These calculated values have been blurred a little, so none is exact.

The approximate r2SCAN+rVV10 functional places the work per unit area to rigidly separate the interface for the Os(0001)–monolayer α-In₂Se₃ (octahedral In down) interface (remark: the sheet didn't stay whole) at 2.51 J m⁻².
For the NbS₂–monolayer WSSe (S side down) interface, the work per unit area to rigidly separate the interface expected from approximate r2SCAN+rVV10 is 0.7 J m⁻².
For the unrelaxed W_ad of a crystalline NbAlN₂/a-ZrO₂ gate stack, with 4.5 interfacial O atoms per nm² (remark: a learned potential made the glass), approximate r2SCAN yields 5.67 J m⁻².
Going by approximate r2SCAN, the unrelaxed W_ad for crystalline Sc on amorphous Al2O3 with 7 O/nm² between them (remark: a learned potential made the glass) should be about 2.82 J m⁻².
Note that the approximate r2SCAN+rVV10 work per unit area to rigidly separate the interface for monolayer ZrS3 on NiSi2(111) is about 1.2 J m⁻².
The approximate r2SCAN number for the unrelaxed W_ad of a CaPt/a-HfO₂ gate stack (remark: a learned potential made the glass) is 2.11 J m⁻².
Question: For the RhTe₂–monolayer phosphorene interface, what is the work per unit area to rigidly separate the interface in approximate r2SCAN+rVV10? Answer: about 0.32 J m⁻².
